Machine-learning estimates, not calculations

According to ML-predicted r²SCAN+rVV10, a Pd$_3$Sn (111)/RbSmSe$_2$ (10-14) stack (remark: this method failed a lab check: work of separation) has an interface separation energy of 0.9 J m⁻².

According to ML-predicted r²SCAN+rVV10, Pm-3m Cu3Au(111) on Pnma GdAlO3(110) (remark: this method failed a lab check: work of separation) has an interface separation energy of 0.9 J m⁻².

At the ML-predicted r²SCAN+rVV10 level, R-3m Bi4Te3(10-14) on P63mc MgTe(10-10) shows an interface separation energy of 0.5 J m⁻².

At the ML-predicted r²SCAN+rVV10 level, a 4H SiC (11-20)/CdP$_2$ (100) stack shows an interface separation energy of 1.1 J m⁻².

At the ML-predicted r²SCAN+rVV10 level, a LaRh$_2$ (100)/hexagonal Co (10-10) stack shows an interface separation energy of 3.2 J m⁻².

According to ML-predicted r²SCAN+rVV10, F-43m BN(100) on I4/mmm Ca2ZnN2(001) has an interface separation energy of 5 J m⁻².

According to ML-predicted r²SCAN+rVV10, a V$_2$MoO$_8$ (010)/Cu$_2$ZnSnS$_4$ (100) stack has an interface separation energy of 0.3 J m⁻².

At the ML-predicted r²SCAN+rVV10 level, a NbB$_2$ (11-20)/WSi$_2$ (101) stack shows an interface separation energy of 3.1 J m⁻².

According to ML-predicted r²SCAN+rVV10, a Cu$_3$Sn (100)/PdF$_4$ (100) stack (remark: this method failed a lab check: work of separation) has an interface separation energy of 3.5 J m⁻².

At the ML-predicted r²SCAN+rVV10 level, a Hf$_3$Si$_2$ (100)/CuSe$_2$ (010) stack shows an interface separation energy of 3.7 J m⁻².

At the ML-predicted r²SCAN+rVV10 level, a hexagonal NbN (10-10)/BaSnO$_3$ (100) stack (remark: this method failed a lab check: work of separation) shows an interface separation energy of 2 J m⁻².

At the ML-predicted r²SCAN+rVV10 level, a TiGe$_2$ (010)/Sr (0001) stack shows an interface separation energy of 1.7 J m⁻².